# A fitted model's guesses for materials that may not exist

crystal	theory	remark	elastic modulus [GPa]
a-(ZrO2)0.54(MgO)0.46	ML-r2SCAN+rVV10	a learned potential made the glass	135
amorphous B74H12Si14 at 1.892 g/cm³	ML-r2SCAN+rVV10	a learned potential made the glass	146
amorphous W61C39 alloy (at.%)	ML-DFT (r2SCAN)	a learned potential made the glass; the modulus is about 15% above a fully relaxed glass's	262
amorphous Ga19Fe18Se63	ML-r2SCAN+rVV10	a learned potential made the glass	29.1
amorphous Ni83Al10B7 alloy (at.%)	ML-DFT (r2SCAN)	a learned potential made the glass; the modulus is about 15% above a fully relaxed glass's	124
amorphous Mn87Te13 oxide	ML-r2SCAN+rVV10	a learned potential made the glass	52.4
amorphous Fe65Co20Y15 alloy (at.%)	ML-DFT (r2SCAN)	a learned potential made the glass; the modulus is about 15% above a fully relaxed glass's	105
amorphous Ge35Sn12Te53	ML-r2SCAN+rVV10	a learned potential made the glass	27.9